compound & space group & functional & estimated electronic band gap [eV] \\
\hline
Ag$_2$PbP$_2$ & Cmcm & ML-DFT-r2SCAN & 0.0 \\
BiSrSe$_4$ & Pbcn & ML-r²SCAN+rVV10 & 0.9 \\
Hg$_4$PdSn & C2/c & ML-DFT-r2SCAN & 0.0 \\
Sr3CuRhO6 & C2/c & ML-DFT-r2SCAN & 0.3 \\